tungsten-nickel-boron glass (58 at.% W, 29 at.% Ni and 13 at.% B) by ML-r2SCAN meta-GGA (remark: a learned potential made the glass) => density 15.7 g/cm³
Zr-Al-Ta-O glass (cation ratio Zr:Al:Ta = 45:43:12) by ML-r2SCAN+rVV10 (remark: a learned potential made the glass) => formation energy -3.4 eV/atom
Bi2O2Te(103) (I4/mmm)/Sr3V2O8(01-12) (R-3m) junction by ML-r2SCAN+rVV10 (remark: this method failed a lab check) => work of separation 0.8 J/m²
Cr3Ge/4H-SiC(0001) interface by ML-r2SCAN with HSE06 band edges (remark: this method failed a lab check) => electron barrier 1.1 eV